Estimates from a network trained on simulations for materials that may not exist (not calculations).

## RuTa5Se8 (space group P2/m, monoclinic)
ML-r2SCAN results
plasma energy: 1.95 eV

## OsSn2S6 (space group P63/mcm, hexagonal)
ML-HSE06 results
predicted electronic band gap: 0.77 eV

## Ni2B(112) covered by Li(110)
ML-r²SCAN+rVV10 results
remark: this method failed a lab check
reversible work per unit area to separate the interface into two free surfaces: 2.63 J m⁻²

## ordered Hf0.5Ti0.5Pt (space group P4/mmm, tetragonal), (102) facet
ML-r2SCAN results
work function φ: 4.11 eV

## YWO4 (space group Cmmm), Y vacancy, in the growth that favours it most
ML-r²SCAN with HSE06 band edges results
remark: further charges may be stable
formation energy with the Fermi level at midgap: 1.83 eV

## ordered MgSe0.5S0.5 (space group Pnma, orthorhombic), (110) facet
ML-r2SCAN results
E_surf: 0.52 J m⁻²

## Pnma BaSi2O5(100) on P-3m1 SnSe2(0001)
ML-r²SCAN+rVV10 with HSE06 band edges results
E_v(BaSi2O5) - E_v(SnSe2): -0.15 eV

## InSbO4 (indium antimonate) (space group P21/c, monoclinic), Cl_O defect, growth conditions giving the lowest defect formation energy
ML-r²SCAN with HSE06 band edges results
remark: further charges may be stable
formation energy with the Fermi level at midgap: 1.04 eV

## Bi16Sc15NbO48 (space group P1), (10-1) surface, from the bulk band edges
ML-r2SCAN results
ionization potential: 3.24 eV

## Ta9Nb3B6C2 (space group R3)
ML-r2SCAN results
heat of formation: -0.73 eV atom⁻¹

## CuFe4Ni3 (space group R-3m, rhombohedral)
ML-r2SCAN results
predicted electronic band gap: 0.00 eV

## BaSc2Te3 (space group P4/m, tetragonal)
ML-r2SCAN results
ρ(300 K): 89 μΩ-cm